Surrogate-model predictions for known or invented materials.

With ML-r²SCAN, we obtain for a-SiO2/a-HfO2 (oxide layer: 50% Bi + 50% Sr) (remark: a learned potential made the glass; this method failed a lab check; the HfO2 is largely crystalline) a threshold shift of -1.039 V.
With ML-r²SCAN with HSE06 band edges, we obtain for TaMoN/GaP(100) (remark: this method failed a lab check) an electron barrier of 1.13 eV.
Calculations on a-SiLaZrOxNy (Si:La:Zr = 68:22:10, O:N = 53:47) with ML-r²SCAN (remark: a learned potential made the glass) yield a static dielectric constant of 13.0.
With ML-r²SCAN with HSE06 band edges, we obtain for ScCo on N-terminated diamond(001) (remark: this method failed a lab check) an electron barrier of 3.45 eV.
With ML-r²SCAN, we obtain for a dilute Y dopant in bcc Nb a heat of solution from its element of 1.49 eV.
With ML-r²SCAN, we obtain for Ag2Cd4CaF14 [I4cm, no. 108] a mean electron effective mass of 18.0 electron masses.
With ML-r²SCAN+rVV10, we obtain for P4/nmm AcOBr(001)/P212121 BaGeO3(001) (remark: this method failed a lab check) a work of separation of 0.32 J/m².
Calculations on V3Al2SiO8 [Amm2, no. 38] with ML-r²SCAN+U yield a formation energy of -2.81 eV per atom.
Calculations on Ti2ScBa3K15O12 [P-3m1, no. 164] with ML-r²SCAN yield a formation energy of -1.93 eV per atom.
With ML-r²SCAN, we obtain for RbNb3O8 [P21/m] a bulk modulus of 48.3 GPa.
With ML-r²SCAN, we obtain for the (110) surface of SnBa4As4 [P42/nmc, no. 137] an adsorption energy of H by r2SCAN of 0.19 eV.
Calculations on a-Si0.51Al0.4Sc0.09O1.755 with ML-r²SCAN (remark: a learned potential made the glass) yield a formation energy of -3.05 eV/atom.
With ML-r²SCAN+rVV10, we obtain for N8H8ClIO [P21/c] a formation energy of -0.15 eV per atom.
Calculations on monolayer SnSe2/Ta2Se with ML-r²SCAN+rVV10 with HSE06 band edges (remark: this method failed a lab check) yield an electron barrier of 0.13 eV.
With ML-r²SCAN with HSE06's shift, we obtain for a-In0.15Ge0.28Se0.57 (remark: a learned potential made the glass; this method failed a lab check) an estimated Tauc gap of 1.13 eV.
With ML-HSE06 on a learned potential's paths, we obtain for vacancy-mediated Cr self-diffusion in WCr2O6 [P42/mnm, no. 136] (ion charge: 3, path: the easiest) a migration barrier of 3.00 eV.
Calculations on VBiH6 [R-3, no. 148] with ML-HSE06 yield an electronic permittivity of 6.61.
Calculations on monolayer GaSe/Co(10-10) with ML-r²SCAN+rVV10 yield a unrelaxed work of separation of 0.79 J/m².
Calculations on Li3Tl2Cr10Te20 [C2/m] with ML-r²SCAN yield a bulk modulus of 32.5 GPa.
Calculations on Na4WSe4S [P1] with ML-r²SCAN yield a mean linear thermal expansion at 300 K of 28.9 ppm/K.
With ML-r²SCAN, we obtain for Zr5Ga5Sb2Rh9 [P21, no. 4] a plasma frequency of 1.95 eV.
With an ML model of a dielectric-dependent hybrid with spin–orbit coupling, we obtain for β-Al0.5In0.25Ga1.25O3/β-Al0.75Ga1.25O3 on β-AlGaO3(−201) (remark: this method failed a lab check) an electron barrier from the first layer into the second of 0.39 eV.
With ML-r²SCAN+rVV10, we obtain for Cu2Be2Ta4GeO15 [P21/m, no. 11] a bulk modulus of 180 GPa.
Calculations on a-Al0.54Pd0.17Te0.29 with ML-r²SCAN+rVV10 (remark: a learned potential made the glass) yield a density of 4.80 g/cm³.
With ML-r²SCAN, we obtain for ZnSr2F6 [Cmce, no. 64] (remark: without LO-TO splitting) a highest zone-center phonon frequency of 484 cm⁻¹.
With ML-r²SCAN, we obtain for a-Nb0.56La0.44O2.06 (remark: a learned potential made the glass) a static dielectric constant of 22.6.
Calculations on V5Ge3 [P63/mcm, no. 193] with ML-r²SCAN yield a bulk modulus of 137 GPa.
Calculations on Rb4O6 [Fdd2, no. 43] with ML-r²SCAN yield a formation energy of -0.88 eV per atom.
Calculations on the (01-11) surface of Mo2KNP2 [P-3m1, no. 164] with ML-r²SCAN yield a work function of 3.34 eV.
With ML-r²SCAN with hybrid band edges, we obtain for amorphous Hf0.9P0.1O2.05 on top of GaP (remark: a learned potential made the glass; this method failed a lab check) an electron barrier of 1.75 eV.
With ML-r²SCAN, we obtain for CoNi3Ir2 [Fddd] a plasma frequency of 3.87 eV.